ML-r²SCAN+rVV10 predicts that Y<sub>2</sub>O<sub>2</sub>S [I4/mmm] has a direction-averaged phonon thermal conductivity of the isotopically pure crystal at 300 K from the Boltzmann transport equation with r2SCAN of 9.8 W/mK.

ML-r²SCAN gives Ti<sub>8</sub>Si<sub>2</sub>C<sub>3</sub>N<sub>3</sub> [P-3m1] a bare plasma frequency ω<sub>pl</sub> of 2.99 eV.

ML-r²SCAN+rVV10 predicts that C4H14MgN2O10As2 [P21] has a bulk modulus of 32.8 GPa.

ML-r²SCAN gives Nd<sub>2</sub>NiB<sub>10</sub>(201) [Pbam] a WF of 3.93 eV.

ML-r²SCAN+rVV10 predicts that Fm-3m NiSi2(110) on Cc Cu2GeSe3(010) (remark: this method failed a lab check) has a work of separation of 1.29 J/m2.

ML-r²SCAN+rVV10 with HSE06 band edges predicts that orthorhombic SiS<sub>2</sub> (010) deposited on cubic InP (100) has a VBO (film − the substrate) of -2.27 eV.

ML-r²SCAN gives silicon aluminum yttrium strontium oxide glass (Al/(Si+Al+Y+Sr) = 0.31, Y/(Si+Al+Y+Sr) = 0.09, Sr/(Si+Al+Y+Sr) = 0.08) (remark: a learned potential made the glass) a DC dielectric constant of 6.75.

ML-r²SCAN gives Ca2In3 [C2/m] a predicted bandgap of 0.00 eV.

ML-r²SCAN with HSE06's shift gives HfNbON glass (21.9 at.% Hf, 14.6 at.% Nb, 29.8 at.% O and 33.7 at.% N) (remark: a learned potential made the glass; this method failed a lab check) a predicted Tauc gap of 2.93 eV.

ML-r²SCAN+rVV10 predicts that rhombohedral Sb (0001) with a cubic LaTe (100) overlayer (remark: this method failed a lab check) has a work of separation of 0.81 J/m2.

ML-HSE06 predicts that yttrium aluminum tantalum silicon oxide glass (Al/(Y+Al+Ta+Si) = 0.3, Ta/(Y+Al+Ta+Si) = 0.2, Si/(Y+Al+Ta+Si) = 0.13) (remark: a learned potential made the glass) has a predicted band gap including tail states of 5.21 eV.

ML-HSE06 + spin-orbit coupling predicts that SiGe (Ge content 75%)/GeSn (Sn content 9.375%), pseudomorphic on GaAs(001) (remark: this method failed a lab check) has a VBO (first layer − the second layer) of -0.40 eV.

ML-HSE06 + spin-orbit coupling gives ZnSe/GeSn (Sn content 6.25%), pseudomorphic on GaAs(110) (remark: this method failed a lab check) a VBO (first layer − the second layer) of -1.71 eV.

ML-r²SCAN predicts that GaPt<sub>8</sub>(110) [I-43m] has a WF of 5.36 eV.

ML-r²SCAN gives KEu<sub>4</sub>F<sub>10</sub> [I4/m] a bulk modulus of 75 GPa.

ML-r²SCAN+rVV10 with HSE06 band edges gives an orthorhombic Cu<sub>2</sub>SnTe<sub>3</sub> (010) contact to tetragonal ZrO<sub>2</sub> (100), fit 2 (remark: this method failed a lab check) a barrier height Φ<sub>Bn</sub> of 2.12 eV.

ML-r²SCAN predicts that Mn<sub>2</sub>NiPt<sub>5</sub> [Pbam] has a bare plasma frequency ω<sub>pl</sub> of 5.10 eV.

ML-r²SCAN predicts that GdZn2In [Fm-3m] has a bare plasma frequency ω<sub>pl</sub> of 4.49 eV.

ML-r²SCAN+rVV10 predicts that CsYAg2P2 [P-3m1] has a shear modulus of 34.6 GPa.

ML-r²SCAN+rVV10 predicts that Rb<sub>7</sub>Mn<sub>7</sub>Bi<sub>2</sub>Te<sub>7</sub>Se<sub>24</sub> [P1] has a predicted bandgap of 0.45 eV.

ML-r²SCAN+rVV10 predicts that single-layer antimonene in contact with Zn (0001) has an ideal work of separation (unrelaxed) of 0.47 J/m2.

ML-r²SCAN+rVV10 with HSE06 band edges predicts that orthorhombic Na<sub>2</sub>PtO<sub>2</sub> (011) deposited on tetragonal SrCu<sub>2</sub>O<sub>2</sub> (100) has a VBO (film − the substrate) of 0.00 eV.

ML-HSE06 predicts that the point defect N<sub>O</sub> in Sc<sub>2</sub>(SeO<sub>3</sub>)<sub>2</sub>(SeO<sub>4</sub>) [P2<sub>1</sub>/c] (remark: further charges may be stable) has a (0/-1) defect level above the top of the valence band of 2.37 eV.

ML-r²SCAN gives Tl<sub>2</sub>MgPdF<sub>6</sub> [I4/mmm] an effective mass of electrons of 1.88 m0.

ML-r²SCAN predicts that YMgScZrO<sub>6</sub>(10-11) [R3] has a valence band maximum below the vacuum level of 5.68 eV.

ML-r²SCAN predicts that the Ni–Cr antisite pair in CrNi [Pm-3m] (charge: 0) has an E<sub>f</sub> (close antisite pair) of 0.46 eV.

ML-r²SCAN predicts that the neutral point defect Vac<sub>N</sub> in Ca<sub>5</sub>Cr<sub>5</sub>N<sub>2</sub>O<sub>4</sub>F<sub>2</sub> [P2<sub>1</sub>] (N-rich) has a formation energy E<sub>f</sub> of 3.35 eV.

ML-r²SCAN+U predicts that the (100) surface of Bi15ScMo16O48 [Cm] has a specific surface energy of 0.90 J/m2.

ML-DD-RSH-CAM predicts that Sm on Pt's site in K3LiPtO4 [C2/c] (remark: further charges may be stable; 4f levels left out) has a (0/-1) defect level above the top of the valence band of 2.33 eV.

ML-r²SCAN+rVV10 with HSE06 band edges predicts that Se on Cd's site in Cd8Te7Se [F-43m] (remark: further charges may be stable) has a (+1/0) defect level above the top of the valence band of 0.21 eV.

ML-r²SCAN+rVV10 gives amorphous In47Ti33Si20 oxide (remark: a learned potential made the glass) a mass density ρ<sub>m</sub> of 5.02 g/cm^3.

ML-r²SCAN+rVV10 with HSE06 band edges predicts that rhombohedral KErTe<sub>2</sub> (0001) deposited on tetragonal Ba<sub>2</sub>ZnN<sub>2</sub> (101) (remark: 4f levels left out) has a VBO (film − the substrate) of -0.33 eV.